Machine-learning estimates, not calculations

polar orthorhombic HfO2, Zr_Hf-F_i complex by estimated HSE06 (remark: shallow levels aren't counted) => ε(0/-1) above the valence band maximum 1.2 eV